Calculated results with some random noise added

- 4H-SiC, first-neighbour pair formed by P on the C sublattice and an extra C atom between lattice sites: approximate HSE06 pair binding energy at total charge +2 -0.7 eV
- zinc-blende InP, Cd in place of one In atom beside substitutional Cd on the In sublattice: approximate HSE06 (remark: the host may rearrange around Cd_In–Cd_In(0)) charge-neutral pair binding energy -0.16 eV
- monoclinic HfO2, nearest-neighbor pair of a Lu atom occupying a Hf site and Ba substituting for Hf: approximate HSE06 equilibrium binding energy at the conduction band's bottom -0.42 eV
- bixbyite In2O3, first-neighbour pair formed by Ti on the In sublattice and Si on the In sublattice: approximate HSE06 binding energy (positive if they attract) (Si_In(+1) + Ti_In(+1) + h⁺ → Si_In–Ti_In(+3)) 0.02 eV